Task: estimate the ML-r2SCAN result for a crystalline Hf3VC4/a-Al2O3 gate stack (remark: a learned potential made the glass).
Answer: unrelaxed work of adhesion 1.43 J m-2

Q: What does ML-r2SCAN give for a Mo3Ta/a-Al2O3 gate stack (remark: a learned potential made the glass)?
A: The unrelaxed work of adhesion is 2.48 J m-2.

Task: estimate the ML-r2SCAN result for largely disordered NiPb on amorphous ZrO2 with 7 O/nm² between them (remark: a learned potential made the glass).
Answer: unrelaxed work of adhesion 1.97 J m-2

Q: What does ML-r2SCAN give for largely disordered SrZr on amorphous ZrO2 (remark: a learned potential made the glass)?
A: The unrelaxed work of adhesion is 3.89 J m-2.

Q: What does ML-r2SCAN give for a crystalline WC/a-SiO2 gate stack (remark: a learned potential made the glass)?
A: The unrelaxed work of adhesion is 0.63 J m-2.

Task: estimate the ML-r2SCAN result for a Sr3Hf/a-HfSiO4 gate stack, with 4.5 O/nm² at the interface (remark: a learned potential made the glass).
Answer: unrelaxed work of adhesion 2.55 J m-2

Q: What does ML-r2SCAN give for Ir3Ru on amorphous Al2O3 (remark: a learned potential made the glass)?
A: The unrelaxed work of adhesion is 1.53 J m-2.

Task: estimate the ML-r2SCAN result for a Ni3W/a-ZrO2 gate stack (remark: a learned potential made the glass).
Answer: unrelaxed work of adhesion 2.05 J m-2

Task: estimate the ML-r2SCAN result for a W3Cd/a-Al2O3 gate stack (remark: a learned potential made the glass).
Answer: unrelaxed work of adhesion 1.10 J m-2

Q: What does ML-r2SCAN give for a crystalline W3VN4/a-ZrO2 gate stack (remark: a learned potential made the glass)?
A: The unrelaxed work of adhesion is 2.49 J m-2.

Task: estimate the ML-r2SCAN result for crystalline Ti3AlC4 on amorphous HfO2 (remark: a learned potential made the glass).
Answer: unrelaxed work of adhesion 3.55 J m-2

Task: estimate the ML-r2SCAN result for a largely disordered ScTc/a-HfO2 gate stack (remark: a learned potential made the glass).
Answer: unrelaxed work of adhesion 4.40 J m-2